Estimates for ideal, clean interfaces

hexagonal CaIn2P2 (0001)/tetragonal MgH2 (101) was studied in estimated r²SCAN+rVV10, where its work of separation equals 0.94 J/m².
Within estimated r²SCAN+rVV10, Fm-3m La(100) on P2/c InTaO4(110) (remark: this method failed a lab check: work of separation) is found to have a work of separation of 3.01 J/m².
Within estimated r²SCAN+rVV10, fcc Ni (111)/cubic SiC2N4 (100) (remark: this method failed a lab check: work of separation) is found to have a work of separation of 0.96 J/m².
Within estimated r²SCAN+rVV10, B2 TiRe (110)/tetragonal Sn (100) is found to have a work of separation of 3.51 J/m².
Within estimated r²SCAN+rVV10, the TiAl (101)–TiSi (001) interface (remark: this method has passed no lab check, and failed one on pairs that react) is found to have a work of separation of 3.05 J/m².
Within estimated r²SCAN+rVV10, orthorhombic NiGe (101)/orthorhombic Rb2Se3 (110) (remark: this method failed a lab check: work of separation) is found to have a work of separation of 0.95 J/m².
fcc Au (111)/tetragonal ThOTe (001) was studied in estimated r²SCAN+rVV10 (remark: this method failed a lab check: work of separation), where its work of separation equals 0.67 J/m².
fcc Pb (110)/rock-salt InTe (100) was studied in estimated r²SCAN+rVV10, where its work of separation equals 0.68 J/m².
Within estimated r²SCAN+rVV10, monoclinic TaSe3 (001)/B20 PdGa (110) is found to have a work of separation of 1.05 J/m².
Within estimated r²SCAN+rVV10, trigonal SnS2 (0001)/hexagonal AlN (0001)B is found to have a work of separation of 0.81 J/m².
Within estimated r²SCAN+rVV10, orthorhombic Pt2Ge3 (100)/cubic BeS (110) (remark: this method failed a lab check: work of separation) is found to have a work of separation of 0.78 J/m².
the Ta (110)–O-terminated PtCoO2 (01−11) interface was studied in estimated r²SCAN+rVV10 (remark: this method has passed no lab check, and failed one on pairs that react), where its work of separation equals 4.49 J/m².